Machine-learned estimates follow: all values approximate what the named method would give, and none is a calculation or measurement. Some random noise has been added.

Question: For the 1NN complex of the Se_Si substitutional defect with a single Co atom replacing Ge in SiGe (F-43m) (remark: all defects neutral), what is the defect-defect binding energy in ML-HSE06? Answer: 2.0 eV.
At the ML-HSE06 level, the binding energy (energy released when two neutral defects form a neutral pair) for a single Si atom replacing Mo and one Te atom in place of a host S atom side by side in monolayer MoS2 is 0.51 eV.
Evaluating the work of separation for an overlayer of Pt(111) on Ga2O3(100) (β-gallia structure) with S at an areal density of 7.6 nm^-2 at the buried interface (remark: not checked against measurements) with ML-r2SCAN gives 0.1 J/m².
Modelling the first-neighbour pair formed by a single Mn interstitial and Bi substituting for Ge in Ge with ML-HSE06, one finds that the neutral complex binding energy is 0.29 eV.
This section concerns the C_Ca substitutional defect with the F monovacancy as its nearest neighbour in CaF2, whose binding energy (drop in energy from two distant neutral defects to one neutral pair) in ML-HSE06 is 0.94 eV.
ML-HSE06 puts the stepwise interstitial binding energy for an interstitial Fe atom bound to the vacancy-dopant cluster NV in germanium (remark: all defects neutral) at about 3.2 eV.
ML-HSE06 | the H interstitial trapped by the B2V cluster in Ge (Fd-3m) | incremental binding energy (separate cluster and interstitial minus the combined complex, all neutral) | 3.35 eV
ML-HSE06 | Zr occupying one Si site in the first coordination shell of Pt at an interstitial site in SiGe | defect-pair binding energy (all species neutral, positive for attraction) | 1.6 eV
The value we adopt for the ML-HSE06 binding energy (drop in energy from two distant neutral defects to one neutral pair) of the 1NN complex of N at an interstitial site with an extra Sc atom between lattice sites in Si2N2O (Cmc21) is 4.60 eV.
